Estimates from a network trained on simulations for known or invented materials

monoclinic Br4 Hg1 Tl2 (space group No. 4) | ML-r²SCAN + spin-orbit coupling | spin splitting of the conduction band: 14 meV
monoclinic Cl4 Cs1 K2 Tl1 (space group No. 10) | ML-r²SCAN + spin-orbit coupling | spin splitting of the conduction band: 0 meV